ML-r²SCAN predicts that CaGa2S6Ti (space group Imm2) has a reflectance below the gap of 0.20.
ML-r²SCAN and r²SCAN+rVV10 gives Al3Te6Y (space group P2/m) a reflectance below the gap of 0.21.
ML-HSE06 gives O6RaV2 (space group C222) a reflectance below the gap of 0.09.
ML-r²SCAN and r²SCAN+rVV10 predicts that CaCdSe2 (space group P2/m) has a reflectance below the gap of 0.18.
ML-r²SCAN+U and HSE06 predicts that La2NiPbO6 (space group P21/c) has a reflectance below the gap of 0.14.
ML-PBEsol gives Gd2O5Ti (space group P21/c) a reflectance below the gap of 0.13.
ML-HSE06 predicts that F4FeRb2 (space group I4/mmm) has a reflectance below the gap of 0.035.
ML-HSE06 predicts that Ta2VO7 (space group Cmmm) has a reflectance below the gap of 0.15.
ML-HSE06 gives CuInS5Zn3 (space group P1) a reflectance below the gap of 0.17.
ML-HSE06 gives Ca2F10O14V18Zn (space group P-1) a reflectance below the gap of 0.16.
ML-HSE06 gives BaCuSbSe3 (space group P21/m) a reflectance below the gap of 0.25.
ML-r²SCAN predicts that AuF10Nb (space group P-1) has a reflectance below the gap of 0.057.
ML-r²SCAN predicts that Na2P4SnZn3 (space group Cm) has a reflectance below the gap of 0.25.
ML-HSE06 predicts that KCaF3 (space group Pnma) has a reflectance below the gap of 0.027.
ML-r²SCAN gives BrPr3S8Si2 (space group C2/c) a reflectance below the gap of 0.17.
ML-HSE06 gives Li2CdTiO4 (space group I-42m) a reflectance below the gap of 0.09.